Surrogate-model predictions

formula, space group, system, functional, remark, result
wurtzite gallium nitride, P6_3mc, native Ga interstitial complexed with a substitutional Mo impurity at the Ga site, ML-DFT-HSE06, shallow levels aren't counted, (+5/+4) transition level above the valence band 0.13 eV
2H-molybdenum disulfide, P6_3/mmc, substitutional Ga impurity at the Mo site complexed with a substitutional F impurity at the S site, estimated DFT-HSE06, shallow levels aren't counted, (−1/−2) double acceptor level above the valence band 0.5 eV
diamond cubic silicon, Fd-3m, substitutional Y dopant complexed with a substitutional Al dopant, surrogate DFT-HSE06, shallow levels aren't counted, (+1/0) donor level above the valence band 0.25 eV
diamond-cubic Ge, Fd-3m, Al on Ge's site next to In on Ge's site, ML-DFT-HSE06, shallow levels aren't counted, (0/−1) acceptor level above the valence band 0.15 eV
alpha-alumina, -, F interstitial complexed with the Cu interstitial, ML-predicted DFT-HSE06, shallow levels aren't counted, (+1/0) donor level above the valence band 3.26 eV
m-hafnium oxide, -, substitutional Li impurity at the Hf site complexed with a substitutional Ca impurity at the Hf site, surrogate DFT-HSE06, shallow levels aren't counted, (0/−1) acceptor level above the valence band 1.04 eV
quartz (silica), P3_221, Li interstitial complexed with the K interstitial, ML-estimated DFT-HSE06, shallow levels aren't counted, (+2/0) transition level above the valence band 5.03 eV
wurtzite ZnO, P63mc, Al on Zn's site next to Nb on Zn's site, surrogate DFT-HSE06, shallow levels aren't counted, (+3/+2) triple donor level above the valence band 1.62 eV
baddeleyite (zirconia), -, substitutional Y impurity at the Zr site complexed with a substitutional Si impurity at the O site, ML-predicted DFT-HSE06, shallow levels aren't counted, (+3/+1) transition level above the valence band 3.03 eV
HfSiO4, I41/amd, La on Hf's site next to Sb on Hf's site, ML-DFT-HSE06, shallow levels aren't counted, (0/−2) transition level above the valence band 4.56 eV
zinc-blende gallium phosphide, -, Co interstitial complexed with a Ga vacancy, estimated DFT-HSE06, shallow levels aren't counted, (+1/0) donor level above the valence band 0.01 eV
monoclinic HZO (HfZrO4), Pc, "Be interstitial complexed with a substitutional Sc impurity at the Hf site, an ordered alloy", surrogate DFT-HSE06, shallow levels aren't counted, (−1/−3) transition level above the valence band 5.44 eV
InGaZnO4, P2/m, "Sb on In's site next to Ta on In's site, an ordered alloy", ML-DFT-HSE06, shallow levels aren't counted, (+3/+2) triple donor level above the valence band 2.87 eV
4H-silicon carbide, -, substitutional B impurity at the C site complexed with a substitutional As impurity at the C site, estimated DFT-HSE06, shallow levels aren't counted, (+1/0) donor level above the valence band 0.44 eV
α-quartz germanium dioxide, -, Cr interstitial complexed with a substitutional Mg impurity at the Ge site, estimated DFT-HSE06, shallow levels aren't counted, (+1/0) donor level above the valence band 2 eV
zinc-blende SiGe, -, "O interstitial complexed with a substitutional Zn impurity at the Ge site, an ordered alloy", estimated DFT-HSE06, shallow levels aren't counted, (0/−2) transition level above the valence band 0.09 eV